Estimated by a model fitted to DFT

Si, nearest-neighbor V(Si)–Coᵢ pair | estimated DFT-HSE06 (remark: shallow levels aren't counted) | (-1/-2) defect level below the bottom of the conduction band 0.03 eV